# Properties predicted by machine learning for real and hypothetical materials (not first-principles results)

ML-r2SCAN run on orthorhombic HgIn2Te4 (No. 19) finished: r2SCAN-calculated ε_inf = 10.0
ML-HSE06 run on hexagonal CaB12O19 (No. 186) finished: high-frequency dielectric constant = 2.57
ML-HSEsol run on triclinic Gd3AlCrS7 (No. 1) finished: high-frequency dielectric constant = 6.45
ML-HSE06 run on trigonal BeS (No. 156) finished: high-frequency dielectric constant = 4.85